According to ML-r2SCANh, AgYO₂ (space group R-3m, no. 166) (remark: without LO-TO splitting) has a maximum zone-center phonon frequency (no LO-TO splitting) of 618 cm^-1.